Estimates, from a fitted model

For each compound: ML-estimated highest zone-center phonon frequency [cm-1]; ML-estimated total thermal conductivity [W/(m K)]; ML-estimated volume per atom [Å³]; ML-estimated elastic modulus [GPa]
F₃₀Fe₃Li₃Rb₁₂Tl₂ | 529 1.1 16.08 43
Eu0.99Sr0.01Cd2P2 | 243 3.3 23.4 90
Mg₁₅Se₄S₁₃ | 328 3.1 18.82 110
Mg₃Si₂H₄O₈.₅₅Se₀.₄₅ | 2714 3.0 10.45 100
CuVPO₅ (Pnma) | 1173 2.5 11.31 110
Ba2ScFeO5 | 724 3.1 15.45 130
MnN₂ | 1319 15 10.95 140
CsRbF3 | 333 0.9 22.7 21
WN₀.₇₅₂O₀.₁₈₈ | 659 21 10.91 370
Ga(ClO3)3 (P63) | 1118 2.1 14.56 34
Co₂CuAs₂PbS₈ | 442 1.1 20.4 56
AuOs₂Na | 262 22 16.21 170
KCrSe₂O₆ | 855 2.0 14.67 55
Ta5AlSb2 (I4/mcm) | 359 10 18.15 210
S₀.₄Se₀.₆ (R3̄) | 378 1.6 26.7 19
LiBr₀.₃₉Cl₀.₆₁ | 226 1.6 18.73 46
SiSnO₃ | 908 10 14.83 76
Ta₂Te₂S₁₁ | 467 1.8 23.5 38
NaRbF₃ | 392 1.6 16.44 29
Rb₂Si₃ | 528 1.5 30.9 30
K4Ge6Sb6Se17 | 288 0.64 29.3 27
Al₁.₈₅Ga₀.₁₅S₃ | 494 2.3 18.18 110
TmNi3Si | 377 13 13.77 190
Sn₂RbGeI₂Br₅ | 208 0.28 35.3 18
Cu₂ZnO₄ | 645 6.5 10.52 120
CrSiSe3 | 563 2.0 22.0 55
NiCuGd₂S₅ (Pnma) | 369 1.4 18.95 90
Ce0.2La0.8PdSn | 182 1.9 24.0 100
Ba2HoO6P | 920 2.9 14.05 190
In₂K₃Br₉ (P3̄m1) | 228 0.55 33.8 16
potassium hexachloromanganate(II) (K₄MnCl₆) | 228 1.3 28.1 26
Nd₄Lu₂O₉ | 597 3.6 15.62 160